## amorphous Al57Y33Si10 oxynitride with 23% N
ML-r²SCAN+rVV10 results
remark: a learned potential made the glass
formation energy: -2.9 eV per atom

## non-crystalline Ni–H (85 at.% Ni and 15 at.% H, density 2.897 g/cm³)
ML-r²SCAN+rVV10 results
remark: a learned potential made the glass
formation energy: 0.3 eV per atom